Estimates only: a machine-learned model predicted what each named method would give, and no value below is a calculation or measurement. Some random noise has been added.

With estimated DFT-r2SCAN, the work of separation after relaxation for Ca(111) on ScB₂(101̄1) (aluminium diboride type) with 8.8 atoms of fluorine per square nanometre trapped beneath the film (remark: not checked against measurements) is 1.6 J/m2.
In the case of Bi(0001) on CoSi₂(110) (fluorite type) with carbon at an areal density of 2.5 nm^-2 trapped beneath the film (remark: not checked against measurements), the relaxed adhesion energy (work per area to split the interface, minimized over which surface keeps the impurity) from estimated DFT-r2SCAN is 0.6 J/m2.
Entry for an overlayer of Fe(110) on Co-ended CoSi(111) (FeSi type) with 4.5 atoms of hydrogen per square nanometre at the buried interface (remark: this method has passed no lab check, and failed one on pairs that react): estimated r2SCAN+rVV10 work of separation after relaxation = about 3.4 J/m2.
System: Ag(111) deposited over a sheet density of 8.7e14 boron atoms per cm² on InTaO₄(010) (wolframite type) (remark: not checked against measurements); functional: estimated DFT-r2SCAN; relaxed separation energy per unit area: 0.9 J/m2.
Method: estimated DFT-r2SCAN; property: work of separation after relaxation; structure: Cu(111)/RuO₂(110) (rutile type) with oxygen at a dose of 2.6e14 cm^-2 between film and substrate (remark: not checked against measurements); value: 1.03 J/m2.
[estimated DFT-r2SCAN] The relaxed work of separation (cost per unit area of detaching the film, with the impurity on the more favourable face) for Pt(001) in contact with HfSiO₄(100) (zircon type) across an interface containing titanium at 6.8 atoms per nm² (remark: not checked against measurements) is about 1.14 J/m2.
If estimated r2SCAN+rVV10 is used for a film of Al(001) on MgB₂(101̄1) (aluminium diboride type) with 7.4 oxygen atoms per square nanometre at the interface (remark: this method has passed no lab check, and failed one on pairs that react), the resulting work of separation (relaxed separated slabs minus the joined interface, per unit area, with the impurity on its preferred side) is 1.7 J/m2.
The estimated DFT-r2SCAN data give the separation energy per unit area (after relaxation, impurity kept on the side that minimizes the energy) for the Sn(100)/HfO₂(001) (baddeleyite structure) interface after the addition of 11.4 atoms of fluorine per square nanometre (remark: not checked against measurements) as 1.5 J/m2.
